Estimates for ideal, clean interfaces

ML-estimated r2SCAN+rVV10 predicts that Ru(10-10) deposited on Fe₃Al₂Si₄(001) has a work of separation (WoS) of 5.11 J/m².
ML-estimated r2SCAN+rVV10 predicts that ZrNi₃(0001) deposited on MoSe₂(0001) (remark: this method failed a lab check: work of separation) has a work of separation (WoS) of 1.12 J/m².
ML-estimated r2SCAN+rVV10 predicts that SrHg(110) deposited on LaCrO₃(100) (remark: this method failed a lab check: work of separation) has a work of separation (WoS) of 1.84 J/m².
ML-estimated r2SCAN+rVV10 gives Cd(0001) in contact with CaMoO₄(001) (remark: this method failed a lab check: a work of adhesion's change between two substrates) an interfacial cleavage energy of 0.38 J/m².
ML-estimated r2SCAN+rVV10 gives Yb(110) deposited on Dy₂O₃(110) (remark: this method failed a lab check: work of separation) a work of separation (WoS) of 1.58 J/m².
ML-estimated r2SCAN+rVV10 gives Pnma Ni2Ge(100) on Fd-3m LuRh2(110) a work of separation (WoS) of 3.46 J/m².
ML-estimated r2SCAN+rVV10 predicts that Ta₄AlC₃(0001) deposited on Ti₃Al(0001) has a work of separation (WoS) of 4.67 J/m².
ML-estimated r2SCAN+rVV10 predicts that Li(111) deposited on body-centered cubic W(111) has a work of separation (WoS) of 2.63 J/m².
ML-estimated r2SCAN+rVV10 gives P21/m HfS3(001) on Ia-3 Y2O3(110) a work of separation (WoS) of 0.57 J/m².
ML-estimated r2SCAN+rVV10 gives NbGa₃(101) deposited on monoclinic MoO₂(10-1) a work of separation (WoS) of 2.47 J/m².
ML-estimated r2SCAN+rVV10 predicts that Ca₂AsI(10-14) deposited on BaS(100) has a work of separation (WoS) of 0.91 J/m².
ML-estimated r2SCAN+rVV10 gives CaMg₂N₂(10-11) deposited on MgSiAs₂(110) a work of separation (WoS) of 0.7 J/m².
ML-estimated r2SCAN+rVV10 predicts that Fe(110) deposited on SrMg₂Sb₂(10-11) (remark: this method failed a lab check: work of separation) has a work of separation (WoS) of 1.53 J/m².
ML-estimated r2SCAN+rVV10 gives V₈N(110) deposited on MnSb(10-10) a work of separation (WoS) of 2.97 J/m².
ML-estimated r2SCAN+rVV10 gives Fm-3m Au(111) on Fd-3m Ge(100) (remark: this method failed a lab check: work of separation) a work of separation (WoS) of 1.88 J/m².
ML-estimated r2SCAN+rVV10 gives InTe(100) deposited on CdZnTe₂(100) [zincblende (110)] (remark: this method failed a lab check: work of separation) a work of separation (WoS) of 0.42 J/m².
ML-estimated r2SCAN+rVV10 predicts that Fd-3m ZrMo2(100) on C2/m As2Te3(001) (remark: this method failed a lab check: work of separation) has a work of separation (WoS) of 3.59 J/m².
ML-estimated r2SCAN+rVV10 gives P63/mmc Ti2GaN(0001) on R-3c Al6Ge5(10-11) (remark: this method failed a lab check: work of separation) a work of separation (WoS) of 3.8 J/m².
ML-estimated r2SCAN+rVV10 predicts that W₂C(111) deposited on SrZrN₂(10-14) (remark: this method failed a lab check: work of separation) has a work of separation (WoS) of 2.9 J/m².
ML-estimated r2SCAN+rVV10 predicts that Ti₃O(0001) deposited on Ag(111) has a work of separation (WoS) of 3.55 J/m².
ML-estimated r2SCAN+rVV10 predicts that Rh(001) in contact with corundum-type Al₂O₃(11−20) (remark: this method failed a lab check: a work of adhesion's change between two substrates) has an interfacial cleavage energy of 1.62 J/m².
ML-estimated r2SCAN+rVV10 predicts that CoGe(100) deposited on TiSi₂(010) [Cmcm] has a work of separation (WoS) of 3.57 J/m².
ML-estimated r2SCAN+rVV10 predicts that HoTe(100) deposited on Rh(111) has a work of separation (WoS) of 2.85 J/m².
ML-estimated r2SCAN+rVV10 gives P42/mnm RuO2(100) on Cmcm SrSn(111) a work of separation (WoS) of 2.09 J/m².